compound & space group & case & functional & remark & result \\
\hline
MgGeO$_3$ & No. 12 & Mg on the O site (Mg$_{O}$), in the growth environment that most promotes this defect & ML-r²SCAN with HSE06 band edges & further charges may be stable & formation energy with Fermi level in mid gap 3.48 eV \\
SrZn$_3$Te$_4$ & No. 215 & missing Te atom (v$_{Te}$), in the growth environment that most promotes this defect & ML-r²SCAN+rVV10 with HSE06 band edges & further charges may be stable & formation energy with Fermi level in mid gap 1.93 eV \\
Mg$_3$ZnO$_4$ & No. 123 & interstitial Li atom (Li$_{i}$), in the growth environment that most promotes this defect & ML-r²SCAN with HSE06 band edges & further charges may be stable & formation energy with Fermi level in mid gap 2.76 eV \\
BaZnOS & No. 63 & O interstitial (O$_{i}$), in the growth environment that most promotes this defect & ML-r²SCAN with HSE06 band edges & further charges may be stable & formation energy with Fermi level in mid gap 1.48 eV \\
Cu$_2$Mg$_2$O$_3$ & No. 12 & vanadium on the Cu site, in the growth environment that most promotes this defect & ML-r²SCAN with HSE06 band edges & further charges may be stable & formation energy with Fermi level in mid gap 4.74 eV \\
AlN & No. 186 & interstitial H atom (H$_{i}$), in the growth environment that most promotes this defect & ML-r²SCAN with HSE06 band edges & further charges may be stable & formation energy with Fermi level in mid gap 2.53 eV \\
Ca5SrO6 & C2/m & interstitial Sr, in the growth that favours it most & ML-r²SCAN with HSE06 band edges & further charges may be stable & formation energy with Fermi level in mid gap 4.68 eV \\
CsLiCN$_2$ & No. 129 & Ba on the Cs site (Ba$_{Cs}$), in the growth environment that most promotes this defect & ML-r²SCAN with HSE06 band edges & further charges may be stable & formation energy with Fermi level in mid gap 0.16 eV \\
BaY$_2$O$_4$ & No. 63 & O interstitial (O$_{i}$), in the growth environment that most promotes this defect & ML-r²SCAN with HSE06 band edges & further charges may be stable & formation energy with Fermi level in mid gap 1.78 eV \\
SmAgSe2 & P-6 & V on Sm's site & an ML model of the study of a defect (r²SCAN, against HSE06's band edges) & further charges may be stable & defect's formation energy in mid-gap, under the growth that favours it 1.07 eV \\
HgBeSe$_2$ & No. 122 & Eu on the Hg site (Eu$_{Hg}$), in the growth environment that most promotes this defect & ML-r²SCAN with HSE06 band edges & further charges may be stable & formation energy with Fermi level in mid gap 1.13 eV \\
BaGaPS & No. 29 & K on the Ba site (K$_{Ba}$) & an ML model of the study of a defect (r²SCAN, against HSE06's band edges, with one trapped carrier's self-interaction removed) & further charges may be stable & defect's formation energy in mid-gap, under the growth that favours it 0.12 eV \\
Ag$_2$Ga$_2$TeSe$_3$ & No. 5 & vanadium on the Ga site, in the growth environment that most promotes this defect & ML-r²SCAN+rVV10 with HSE06 band edges & further charges may be stable & formation energy with Fermi level in mid gap 0.74 eV \\
In$_3$AlSb$_4$ & No. 215 & Sb interstitial (Sb$_{i}$), in the growth environment that most promotes this defect & ML-r²SCAN with HSE06 band edges & further charges may be stable & formation energy with Fermi level in mid gap 2.75 eV \\
Sr$_2$ZnO$_3$ & No. 62 & Au on the Zn site (Au$_{Zn}$), in the growth environment that most promotes this defect & ML-r²SCAN with HSE06 band edges & further charges may be stable & formation energy with Fermi level in mid gap 1.59 eV \\
LuPSe$_4$ & No. 88 & missing Lu atom (v$_{Lu}$), in the growth environment that most promotes this defect & ML-r²SCAN with HSE06 band edges & further charges may be stable & formation energy with Fermi level in mid gap 0.95 eV \\
NaBa$_2$InTe$_3$ & No. 160 & missing In atom (v$_{In}$), in the growth environment that most promotes this defect & ML-r²SCAN with HSE06 band edges & further charges may be stable & formation energy with Fermi level in mid gap 0.53 eV \\
Al$_8$SbAs$_7$ & No. 216 & Ge on the Al site (Ge$_{Al}$), in the growth environment that most promotes this defect & ML-r²SCAN with HSE06 band edges & further charges may be stable & formation energy with Fermi level in mid gap 0.63 eV \\
Be$_2$Hg$_2$Se$_3$S & No. 25 & missing Hg atom (v$_{Hg}$), in the growth environment that most promotes this defect & ML-r²SCAN+rVV10 with HSE06 band edges & further charges may be stable & formation energy with Fermi level in mid gap 0.72 eV \\
Cs$_5$Nb$_2$S$_4$Cl$_9$ & No. 71 & interstitial F atom (F$_{i}$), in the growth environment that most promotes this defect & ML-r²SCAN+rVV10 with HSE06 band edges & further charges may be stable & formation energy with Fermi level in mid gap 0.95 eV \\
BaAc$_2$Al$_2$TiO$_9$ & No. 65 & interstitial Ag atom (Ag$_{i}$) & an ML model of the study of a defect (r²SCAN, against HSE06's band edges) & further charges may be stable & defect's formation energy in mid-gap, under the growth that favours it 7.16 eV \\
In20Ge4Te4As9P3 & P1 & interstitial H & an ML model of the study of a defect (r²SCAN+rVV10, against HSE06's band edges) & further charges may be stable & defect's formation energy in mid-gap, under the growth that favours it 1.09 eV \\
CaAgScS$_3$ & No. 11 & La on the Ca site (La$_{Ca}$), in the growth environment that most promotes this defect & ML-r²SCAN with HSE06 band edges & further charges may be stable & formation energy with Fermi level in mid gap 0.31 eV \\
SiS$_2$ & No. 72 & Nb on the Si site (Nb$_{Si}$) & an ML model of the study of a defect (r²SCAN+rVV10, against HSE06's band edges) & further charges may be stable & defect's formation energy in mid-gap, under the growth that favours it 2.09 eV \\
wurtz-stannite Cu$_2$MgSiS$_4$ & - & interstitial H atom (H$_{i}$), in the growth environment that most promotes this defect & ML-r²SCAN with HSE06 band edges & further charges may be stable & formation energy with Fermi level in mid gap 1.90 eV \\
Y$_6$MoO$_{12}$ & No. 148 & Ta on the Mo site (Ta$_{Mo}$), in the growth environment that most promotes this defect & ML-r²SCAN with HSE06 band edges & further charges may be stable & formation energy with Fermi level in mid gap 0.28 eV \\
CaAl$_4$Si$_2$O$_{11}$ & No. 9 & missing Si atom (v$_{Si}$), in the growth environment that most promotes this defect & ML-r²SCAN with HSE06 band edges & further charges may be stable & formation energy with Fermi level in mid gap 5.47 eV \\
Zr$_3$HfO$_8$ & No. 121 & interstitial Co atom (Co$_{i}$) & an ML model of the study of a defect (r²SCAN, against HSE06's band edges) & further charges may be stable & defect's formation energy in mid-gap, under the growth that favours it 2.12 eV \\
LaBi3Te6 & P21/m & Te vacancy, in the growth that favours it most & ML-r²SCAN+rVV10 with HSE06 band edges & further charges may be stable & formation energy with Fermi level in mid gap 1.15 eV \\
Ca3ZnO4 & P4/mmm & In on Zn's site, in the growth that favours it most & ML-r²SCAN with HSE06 band edges & further charges may be stable & formation energy with Fermi level in mid gap -0.44 eV \\
Cu$_2$CdSiSe$_2$S$_2$ & No. 5 & F on the Se site (F$_{Se}$), in the growth environment that most promotes this defect & ML-r²SCAN with HSE06 band edges & further charges may be stable & formation energy with Fermi level in mid gap 1.42 eV \\
GaAl$_4$Sb$_5$ & No. 44 & interstitial Ni atom (Ni$_{i}$), in the growth environment that most promotes this defect & ML-r²SCAN+rVV10 with HSE06 band edges & further charges may be stable & formation energy with Fermi level in mid gap 1.72 eV \\